ML-r2SCAN+rVV10 with HSE06 band edges gives Ni on Ga's site in BaGaAlTe4 [P4/nbm] (in the growth that favours it most) (remark: further charges may be stable) a defect formation energy at mid-gap of 1.12 eV.
ML-r2SCAN with HSE06 band edges gives In-site Mg in InSbO4 [#14] (under the most favorable growth conditions for the defect) (remark: further charges may be stable) a defect formation energy at mid-gap of 1.43 eV.
ML-r2SCAN with HSE06 band edges predicts that a Sb-on-Se antisite in AgSbSe2 [#9] (under the most favorable growth conditions for the defect) (remark: further charges may be stable) has a defect formation energy at mid-gap of 0.85 eV.
ML-r2SCAN+rVV10 with HSE06 band edges gives Se on As's site in SrMg2As2 [P-3m1] (in the growth that favours it most) (remark: further charges may be stable) a defect formation energy at mid-gap of 0.00 eV.
ML-r2SCAN with HSE06 band edges gives a Sb self-interstitial in Ra3Sr3Sb2N2 [#194] (under the most favorable growth conditions for the defect) (remark: further charges may be stable) a defect formation energy at mid-gap of 3.20 eV.
ML-r2SCAN with HSE06 band edges predicts that Li on Sr's site in Sr3Ti2O7 [Cmc21] (in the growth that favours it most) (remark: further charges may be stable) has a defect formation energy at mid-gap of 1.11 eV.
ML-r2SCAN with HSE06 band edges predicts that a Sc vacancy defect in ZnSc2O4 spinel (under the most favorable growth conditions for the defect) (remark: further charges may be stable) has a defect formation energy at mid-gap of 2.66 eV.
ML-r2SCAN with HSE06 band edges gives Sc-site Mg in RbScMo2O8 [#60] (under the most favorable growth conditions for the defect) (remark: further charges may be stable) a defect formation energy at mid-gap of 0.54 eV.
an ML model of the study of a defect (r2SCAN, against HSE06's band edges) predicts that interstitial In in SrTa2O6 [P-31m] (remark: further charges may be stable) has a ΔHf of the defect at EF = E_VBM + Eg/2 in its most favorable growth limit of 0.21 eV.
ML-r2SCAN with HSE06 band edges gives an O-on-Cd antisite in CdBeO2 [#33] (under the most favorable growth conditions for the defect) (remark: further charges may be stable) a defect formation energy at mid-gap of 3.42 eV.
ML-r2SCAN with HSE06 band edges gives O vacancy in NaPaO3 [R3c] (in the growth that favours it most) (remark: further charges may be stable) a defect formation energy at mid-gap of -0.51 eV.
ML-r2SCAN+rVV10 with HSE06 band edges gives a Na vacancy defect in Na4ZrS4 [#137] (under the most favorable growth conditions for the defect) (remark: further charges may be stable) a defect formation energy at mid-gap of 0.55 eV.
an ML model of the study of a defect (r2SCAN+rVV10, against HSE06's band edges, with one trapped carrier's self-interaction removed) gives Si-site Se in SiSF2 [#38] (remark: further charges may be stable) a ΔHf of the defect at EF = E_VBM + Eg/2 in its most favorable growth limit of 2.74 eV.
an ML model of the study of a defect (r2SCAN, against HSE06's band edges) gives interstitial Ag in In3AlO6 [#148] (remark: further charges may be stable) a ΔHf of the defect at EF = E_VBM + Eg/2 in its most favorable growth limit of 3.57 eV.
ML-r2SCAN with HSE06 band edges predicts that Si on B's site in Li3BO3 [P21/c] (in the growth that favours it most) (remark: further charges may be stable) has a defect formation energy at mid-gap of 1.49 eV.
ML-r2SCAN with HSE06 band edges gives interstitial H in MgZn3O4 [#215] (under the most favorable growth conditions for the defect) (remark: further charges may be stable) a defect formation energy at mid-gap of 0.53 eV.
an ML model of the study of a defect (r2SCAN+rVV10, against HSE06's band edges) gives In-site vanadium in AgHg2InS4 [#8] (remark: further charges may be stable) a ΔHf of the defect at EF = E_VBM + Eg/2 in its most favorable growth limit of 0.68 eV.
an ML model of the study of a defect (r2SCAN+rVV10, against HSE06's band edges) gives interstitial B in SnGe3Te4 [#160] (remark: further charges may be stable) a ΔHf of the defect at EF = E_VBM + Eg/2 in its most favorable growth limit of 2.89 eV.
ML-r2SCAN with HSE06 band edges predicts that Y on Ba's site in Ba3Te20W3O53 [P4/nbm] (in the growth that favours it most) (remark: further charges may be stable) has a defect formation energy at mid-gap of 1.25 eV.
ML-r2SCAN with HSE06 band edges gives P-site O in MgSiP2 [#33] (under the most favorable growth conditions for the defect) (remark: further charges may be stable) a defect formation energy at mid-gap of 2.21 eV.
ML-r2SCAN with HSE06 band edges gives an O-on-Ag antisite in Ag2TeO2 [#150] (under the most favorable growth conditions for the defect) (remark: further charges may be stable) a defect formation energy at mid-gap of 1.03 eV.
ML-r2SCAN with HSE06 band edges predicts that a Se-on-P antisite in PSe [#216] (under the most favorable growth conditions for the defect) (remark: further charges may be stable) has a defect formation energy at mid-gap of 0.86 eV.
ML-r2SCAN+rVV10 with HSE06 band edges gives Tm-site Pr in CsTmS2 [#166] (under the most favorable growth conditions for the defect) (remark: further charges may be stable) a defect formation energy at mid-gap of 0.11 eV.
ML-r2SCAN with HSE06 band edges gives N on S's site in ZnSc2S4 [Fd-3m] (in the growth that favours it most) (remark: further charges may be stable) a defect formation energy at mid-gap of 2.15 eV.
ML-r2SCAN+rVV10 with HSE06 band edges gives As-site O in ZnAl3SnAs5 [#21] (under the most favorable growth conditions for the defect) (remark: further charges may be stable) a defect formation energy at mid-gap of 2.56 eV.
ML-r2SCAN+rVV10 with HSE06 band edges predicts that As-site B in RbGe3As3 [#62] (under the most favorable growth conditions for the defect) (remark: further charges may be stable) has a defect formation energy at mid-gap of 2.39 eV.
ML-r2SCAN with HSE06 band edges predicts that Si-site Nb in tetragonal Ba2MgSi2O7 (under the most favorable growth conditions for the defect) (remark: further charges may be stable) has a defect formation energy at mid-gap of 0.81 eV.
ML-r2SCAN+rVV10 with HSE06 band edges predicts that Se-site F in YScSe3 [#12] (under the most favorable growth conditions for the defect) (remark: further charges may be stable) has a defect formation energy at mid-gap of 0.44 eV.
an ML model of the study of a defect (r2SCAN, against HSE06's band edges) gives Zr-site Al in orthorhombic PbZrO3 (remark: further charges may be stable) a ΔHf of the defect at EF = E_VBM + Eg/2 in its most favorable growth limit of 0.25 eV.
ML-r2SCAN with HSE06 band edges gives Se-site Li in GeSe3 [#31] (under the most favorable growth conditions for the defect) (remark: further charges may be stable) a defect formation energy at mid-gap of 1.15 eV.
ML-r2SCAN+rVV10 with HSE06 band edges gives Se-site F in ScSbSe3 [#160] (under the most favorable growth conditions for the defect) (remark: further charges may be stable) a defect formation energy at mid-gap of 1.32 eV.
ML-r2SCAN with HSE06 band edges gives Ho on H's site in C13H19NO5 [P21] (in the growth that favours it most) (remark: further charges may be stable) a defect formation energy at mid-gap of 4.81 eV.